{"formula": "a-Si17.3Hf16O66.7", "xc": "ML-r²SCAN with HSE06's shift", "remark": "a learned potential made the glass; this method failed a lab check", "estimated Tauc-plot optical bandgap [eV]": 6.02}
{"formula": "Tl dissolved in Ta at 800 K", "xc": "ML-r²SCAN", "grain-boundary segregation free energy ΔG_seg [eV]": -0.51}
{"formula": "WAg2Se4 bilayer", "xc": "ML-r²SCAN+rVV10", "remark": "this method failed a lab check", "ideal work of separation [J/m2]": 0.280}
{"formula": "Ru15CuAl4", "sg": "P4/mmm", "case": "Cu and Ru on each other's sites, charge: 0", "xc": "ML-r²SCAN", "total energy change on exchanging the positions of two nearby atoms [eV]": -0.39}